# Output of a DFT surrogate for materials that may not exist

tetragonal SnZnCu2Se4 (space group I-4, No. 82), Vac_Cu / ML-HSE (remark: further charges may be stable) / transition level above valence band (0/-1) 0.03 eV
monoclinic Ca2NbO8C2Cl (space group P2_1, No. 4), Cl_O / ML-DD-RSH-CAM (remark: further charges may be stable) / transition level above valence band (0/-1) 5.75 eV
Sc4Rh2O9 (space group P-3c1), Sc vacancy / ML-HSE (remark: further charges may be stable) / transition level above valence band (0/-1) 0.83 eV
trigonal HfS2 (space group P-3m1, No. 164), Dy_Hf / ML-r2SCAN+rVV10 with HSE06 band edges (remark: further charges may be stable; 4f levels left out) / transition level above valence band (0/-1) 0.01 eV
tetragonal Ta2ZrNiO8 (space group I-4m2, No. 119), Fe_Ni / ML-DD-RSH-CAM (remark: further charges may be stable) / transition level above valence band (0/-1) 4.87 eV
AuAsO4 (space group C2/c), Si on As's site / ML-r2SCAN with HSE06 band edges (remark: further charges may be stable) / transition level above valence band (0/-1) 1.44 eV
Na4Bi3SbS12 (space group Cc), S vacancy / ML-HSE (remark: further charges may be stable) / transition level above valence band (0/-1) 1.82 eV
orthorhombic SrTeO4 (space group Pnma, No. 62), Li_Sr / ML-DD-RSH-CAM (remark: further charges may be stable) / transition level above valence band (0/-1) 2.74 eV
cubic PtGeTe (space group P2_13, No. 198), Al_Ge / ML-DD-RSH-CAM (remark: further charges may be stable) / transition level above valence band (0/-1) 0.00 eV
orthorhombic CdNH2I (space group Pmma, No. 51), Al_Cd / ML-DD-RSH-CAM (remark: further charges may be stable) / transition level above valence band (0/-1) 4.26 eV
orthorhombic TaZn2N3 (space group Cmc2_1, No. 36), N_i / ML-r2SCAN with HSE06 band edges (remark: further charges may be stable) / transition level above valence band (0/-1) 2.29 eV
monoclinic VS3 (space group P2_1/c, No. 14), N_S / ML-HSE (remark: further charges may be stable) / transition level above valence band (0/-1) 0.94 eV
tetragonal TaCu2AgTe2S2 (space group I-4m2, No. 119), Vac_Ag / ML-r2SCAN with HSE06 band edges (remark: further charges may be stable) / transition level above valence band (0/-1) 0.08 eV
monoclinic CsTeSe3 (space group P2_1/c, No. 14), N_Se / ML-HSE (remark: further charges may be stable) / transition level above valence band (0/-1) 0.24 eV
rhombohedral AuMgYO3 (space group R-3m, No. 166), Li_Mg / ML-r2SCAN with HSE06 band edges (remark: further charges may be stable) / transition level above valence band (0/-1) 0.42 eV
tetragonal HgZnAgSiS4 (space group I-4, No. 82), In_Si / ML-DD-RSH-CAM (remark: further charges may be stable) / transition level above valence band (0/-1) 0.80 eV